Approximate values: calculated results with some random noise added.

For a system consisting of a Σ5(310) grain boundary in Cu, second form, with O in hole 2, the approximate r2SCAN (Ansatz, on a learned potential's structure, mesh ang: 32) GB segregation energy E_seg per defect is about -0.6 eV.
For the GB segregation energy E_seg per defect of a (10-11) grain boundary in Ru with O in hole 2, approximate HSE06 (Ansatz, on a learned potential's structure, coarse mesh) yields about -1.31 eV.
For a Σ5(310) grain boundary in Mo with C at interstitial site 1, O at interstitial site 2 and substitutional C at the tight site, the GB segregation energy E_seg per defect at the approximate r2SCAN (Ansatz, on a learned potential's structure, coarse mesh) level of theory is about -1.7 eV.
In approximate r2SCAN, the GB segregation energy E_seg per defect associated with a Σ11(113) grain boundary in Rh with H in hole 1 and H in hole 2 is -0.65 eV.
Evaluating the GB segregation energy E_seg per defect for the Ru (11-23) grain boundary (structure 2) with vacancies at both the loose and tight sites with approximate r2SCAN (Ansatz, on a learned potential's structure, mesh ang: 45) gives about -1.34 eV.
What does approximate r2SCAN (Ansatz, on a learned potential's structure, grain ang: 15, mesh ang: 42, relaxed ang: 9) give for the GB segregation energy E_seg per defect of a Σ = 3 (112) boundary in tungsten with carbon occupying interstice 1 (2-fold cell)? about -1.85 eV.
Approximate r2SCAN | the C-doped Rh Σ5(310) GB (interstitial site 1) | GB segregation energy E_seg per defect | -0.79 eV
The predicted GB segregation energy E_seg per defect for a Σ3(111) grain boundary in Mo with O in hole 1 and S in hole 3 and its roomy atom taken out and S for its tight atom, using approximate r2SCAN (Ansatz, on a learned potential's structure, grain ang: 15, mesh ang: 32, relaxed ang: 10), is about -1.99 eV.
With the approximate r2SCAN (Ansatz, on a learned potential's structure, mesh ang: 32) functional, the GB segregation energy E_seg per defect for a (10-11) grain boundary in ruthenium with oxygen occupying interstitial position 2 works out to -1.29 eV.
The entry for a Σ19(331) CSL boundary in Rh with S solute in interstitial void 1 records the approximate HSE06 (Ansatz, on a learned potential's structure, mesh ang: 20) GB segregation energy E_seg per defect as about -1.46 eV.
